At the ML-r²SCAN level, tetragonal HgAsGaS₄ in No. 82 shows a bulk elastic modulus of 28.1 GPa.